- Sc$_{2}$MnIrN$_{4}$ (No. 35): ML-r2SCAN formation energy -1.08 eV per atom
- interface of SiGe (Ge fraction 0.96875) with SiGe (Ge fraction 0.25), strained to Si$_{0.75}$Ge$_{0.25}$ (001): ML-HSE06 + SOC (remark: this method failed a lab check) E$_{c}$(second layer) - E$_{c}$(first layer) -0.33 eV
- amorphous Si94Fe6 oxynitride with 81% N: ML-r²SCAN+rVV10 (remark: a learned potential made the glass) Young's modulus 224 GPa
- monolayer Bi$_{2}$Te$_{3}$/TiN(110) interface: ML-r²SCAN+rVV10 with HSE06 band edges (remark: this method failed a lab check) Schottky barrier Φ$_{n}$ -0.88 eV
- TiCrRuSi (No. 216): ML-r2SCAN shear modulus μ 90 GPa
- RhBi$_{4}$Te (No. 15): ML-r²SCAN+rVV10 bulk elastic modulus 41.2 GPa
- Rb$_{2}$Ti$_{2}$Sb$_{2}$O$_{9}$ (No. 166): ML-r2SCAN average electron effective mass 1.81 mₑ
- La$_{3}$Zn$_{3}$N(100) (No. 227): ML-r²SCAN+rVV10 surface energy per unit area 1.12 J m-2
- YPd$_{3}$ contact to CdZnTe$_{2}$(001): ML-r2SCAN areal energy density of the interface 0.21 J m-2
- Si$_{4}$AgSnAs$_{7}$ (No. 150): ML-r2SCAN predicted bandgap energy 0.06 eV
- LiZnInTe$_{3}$ (No. 143), carriers: holes: ML-HSE06 with spin-orbit coupling where it matters, averaged at 300 K, over all directions avg. m$_{h}$* at the HSE06 level 0.62 mₑ
- P$\bar{3}$m1 BaMg$_{2}$P$_{2}$(0001) on a P$\bar{4}$m2 InGaP$_{2}$(001) [zincblende (100)] substrate: ML-r²SCAN+rVV10 with HSE06 band edges E$_{v}$(film) - E$_{v}$(substrate) -0.50 eV